ML estimates

We ran ML-DFT (r2SCAN) on a neutral vacancy on the Si sublattice in Si4Ni3Ir4Pd (No. 139) (Si-rich) and found that its ΔEf is 3.30 eV.

When amorphous SiO2/HfO2 with an oxide layer of 50% Ba and 50% W, at 3.6×10¹⁴ cations/cm² is calculated with ML-DFT (r2SCAN) (remark: a learned potential made the glass; this method failed a lab check; the HfO2 is largely crystalline), the ΔVt is -0.815 V.

We ran ML-r2SCAN+rVV10 on amorphous Pb64Nb36 oxide (remark: a learned potential made the glass) and found that its Young's modulus of elasticity is 36.8 GPa.

We ran ML-DFT (r2SCAN) on LiMgPaS4 (lithium magnesium protactinium sulfide) (No. 74) and found that its ε_inf is 5.35.

When C16H20BrN (No. 35) is calculated with ML-r2SCAN+rVV10, the predicted VBM–CBM gap is 3.85 eV.

When a Te2SO7(010)/BaAgSb(10-12) stack is calculated with ML-r2SCAN+rVV10 with HSE06 band edges, the valence-band offset (Te2SO7 minus BaAgSb) is -4.37 eV.

We ran ML-r2SCAN+U on Ca2Sm9Mn3As6O38 (P21/c) and found that its mh is 14.8 m₀.

When the (111) facet of GaOs2As2 (gallium osmium arsenide) (No. 70) is calculated with ML-r2SCAN+rVV10, the work function Φ is 4.77 eV.

We ran ML-DFT (r2SCAN) on the Zr-Tl compound ZrTl2 (No. 141) and found that its ωp is 3.63 eV.

We ran ML-DFT (r2SCAN) on CaSmInNi2Ag (No. 8) and found that its electrical resistivity at 300 K is 30.4 μΩ-cm.

When InAs3O6 (No. 1) is calculated with ML-r2SCAN+U, the static dielectric constant κ is 9.0.

We ran ML-DFT (LDA) on the (101) TePd3 surface (No. 139) and found that its surface formation energy is 1.06 J/m².

When the (010) facet of In3WGe5 (indium tungsten germanide) (No. 63) is calculated with ML-DFT (r2SCAN), the work function Φ is 4.13 eV.

We ran ML-DFT (r2SCAN) on LiCaCoP4 (Pc) and found that its mh is 0.92 m₀.

When the Cl interstitial in ordered Mg0.75Zn0.25O (No. 8) is calculated with an ML model of the study of a defect (r2SCAN, against HSE06's band edges) (remark: further charges may be stable), the defect formation energy at mid-gap under the most favorable growth conditions is 4.37 eV.

We ran ML-r2SCAN with hybrid band edges on Ge covered by B0.7Ga0.3O1.29N0.14 (remark: a learned potential made the glass; this method failed a lab check) and found that its conduction band discontinuity (B0.7Ga0.3O1.29N0.14 relative to Ge) is 3.02 eV.

When the interface of β-(Al0.375Ga0.625)2O3 with β-AlIn0.5Ga0.5O3, strained to β-Al0.25Ga1.75O3 (001) is calculated with an ML model of a dielectric-dependent hybrid + SOC (remark: this method failed a lab check), the valence-band offset (β-Al0.75Ga1.25O3 minus β-AlIn0.5Ga0.5O3) is -0.15 eV.

We ran ML-r2SCAN with HSE06 band edges on interstitial Ac in AcNbO4 (actinium niobium oxide) (No. 88) (remark: further charges may be stable) and found that its (+1/0) CTL above the VBM is 4.52 eV.

When Ag6TeSCl2 (No. 2) is calculated with ML-hybrid DFT (HSE06), the ε_inf is 6.41.

We ran ML-r2SCAN+rVV10 with HSE06 band edges on a vacancy on the N sublattice in Sr2NpN3 (strontium neptunium nitride) (No. 36) (Δμ at the growth limit of lowest defect ΔHf) (remark: further charges may be stable) and found that its E_form (EF at midgap) is 0.37 eV.

When a RbCl(100)/La2O2Se(0001) stack is calculated with ML-r2SCAN+rVV10 with HSE06 band edges, the valence-band offset (RbCl minus La2O2Se) is -2.88 eV.

When the (130) BaCuScSeS2 surface (No. 63) (from the bulk band edges) is calculated with ML-DFT (r2SCAN), the VBM depth below vacuum is 3.84 eV.

When Mn5Nd3Se8 (manganese neodymium selenide) (No. 166) is calculated with ML-DFT (r2SCAN), the G-modulus is 28.9 GPa.

When RaLu2Se4 (Pnma) is calculated with ML-r2SCANh (remark: without LO-TO splitting), the maximum zone-center phonon frequency (no LO-TO splitting) is 207 cm⁻¹.